crystal	symmetry	case	method	remark	result
CaAg6Sn2	R-3m	(11-20) surface	ML-r2SCAN+rVV10	-	work function φ 4.17 eV
InAs–In0.75Ga0.25As0.8125P0.1875 heterointerface on InAs(001)	-	-	ML-HSE06+SOC	this method failed a lab check	CBO (In0.75Ga0.25As0.8125P0.1875 relative to InAs) 0.10 eV
cubic ZnRhNiFe	F-43m	interstitial iron diffusion, path: the easiest	ML-r2SCAN on a learned potential's paths	-	activation energy for migration 0.54 eV
monoclinic AlGdCaSiO6	P21/c	-	ML-r2SCAN meta-GGA	-	bulk modulus 180 GPa
tetragonal Be2Bi	I41/amd	-	ML-r2SCAN meta-GGA	-	rigidity modulus 24.2 GPa
PbS(100) grown on Lu2Si2O7(110)	-	-	ML-r2SCAN+rVV10	this method failed a lab check	interfacial work of separation 0.59 J m⁻²
tetragonal BeHg4Se5	I-4	uranium-for-beryllium substitution	ML-HSE06 hybrid DFT	further charges may be stable	trap level E_t − E_v (0/+) 0.66 eV
amorphous GeAsS (atomic ratio Ge:As:S = 23:41:36)	-	-	ML-r2SCAN+rVV10	a learned potential made the glass	mass per unit volume 3.80 g/cm3
orthorhombic Mn4GeS8	F222	-	ML-r2SCAN meta-GGA	-	bulk modulus 35.9 GPa
Lu5VC6	C2/c	(101) surface	ML-RPBE	-	DFT-RPBE OH adsorption energy -1.94 eV
hexagonal ThGa6Te8	P63/mmc	-	ML-r2SCAN meta-GGA	-	ε_s 11.8
amorphous GeAsTeSe (atomic ratio Ge:As:Te:Se = 8:39:7:46)	-	-	ML-r2SCAN+D3	a learned potential made the glass	formation energy E_f -0.02 eV atom⁻¹
β-Al0.5In0.5GaO3/β-Al1.25Ga0.75O3 on β-Al1.25In0.5Ga0.25O3(010)	-	-	an ML model of a dielectric-dependent hybrid+SOC	this method failed a lab check	CBO (β-Al1.25Ga0.75O3 relative to β-Al0.5In0.5GaO3) 1.36 eV
GaAs–In0.25Al0.1875Ga0.5625As heterointerface on InP(001)	-	-	ML-HSE06+SOC	this method failed a lab check	CBO (In0.25Al0.1875Ga0.5625As relative to GaAs) 0.06 eV
hexagonal MnCsH3	P63/mmc	-	ML-r2SCAN meta-GGA	-	electron effective mass 1.10 m0
trigonal Tl2Hf3C2	P-3m1	(0001) face	ML-r2SCAN meta-GGA	-	work function φ 4.33 eV